Within ML-r²SCAN with hybrid band edges, the a-B0.9Al0.1O1.5/InGaAs2 interface (remark: a learned potential made the glass; this method failed a lab check) is found to have an electron barrier of 5.05 eV.

Within ML-r²SCAN with hybrid band edges, the a-Al0.5Ta0.5O1.71N0.19/InSb interface (remark: a learned potential made the glass; this method failed a lab check) is found to have an electron barrier of 2.63 eV.

Within ML-r²SCAN with hybrid band edges, the a-Zr0.7Zn0.3O1.7/4H-SiC interface (remark: a learned potential made the glass; this method failed a lab check) is found to have an electron barrier of 0.28 eV.

the a-Ga0.7Si0.3O1.65/InGaAs2 interface was studied in ML-r²SCAN with hybrid band edges (remark: a learned potential made the glass; this method failed a lab check), where its electron barrier equals 1.63 eV.

the a-Al0.8Ga0.2O1.5/GaN interface was studied in ML-r²SCAN with hybrid band edges (remark: a learned potential made the glass; this method failed a lab check), where its electron barrier equals 1.98 eV.

Within ML-r²SCAN with hybrid band edges, the a-TiZnO3/Si interface (remark: a learned potential made the glass; this method failed a lab check) is found to have an electron barrier of 0.47 eV.

Within ML-r²SCAN with hybrid band edges, the a-Dy0.9Al0.1O1.09N0.27/monolayer MoSe2 interface (remark: a learned potential made the glass; this method failed a lab check; 4f levels left out) is found to have an electron barrier of 2.57 eV.

Within ML-r²SCAN with hybrid band edges, amorphous Ta0.7Ti0.3O2.35 on SiGe (remark: a learned potential made the glass; this method failed a lab check) is found to have an electron barrier of 0.78 eV.

the a-Si2Y2O7/Si3Ge interface was studied in ML-r²SCAN with hybrid band edges, after melting in r²SCAN (remark: this method failed a lab check), where its electron barrier equals 2.48 eV.

the a-Dy0.9Hf0.1O1.55/GaN interface was studied in ML-r²SCAN with hybrid band edges (remark: a learned potential made the glass; this method failed a lab check; 4f levels left out), where its electron barrier equals 1.33 eV.

Within ML-r²SCAN with hybrid band edges, the a-Al0.9Hf0.1O1.55/monolayer MoS2 interface (remark: a learned potential made the glass; this method failed a lab check) is found to have an electron barrier of 2.29 eV.

the a-Si0.7Al0.3O1.13N0.48/monolayer MoS2 interface was studied in ML-r²SCAN with hybrid band edges (remark: a learned potential made the glass; this method failed a lab check), where its electron barrier equals 2.47 eV.